{"formula": "CsIO₃ (cesium iodate)", "sg": "#160", "xc": "ML-r²SCAN", "mh* [mₑ]": 1.1}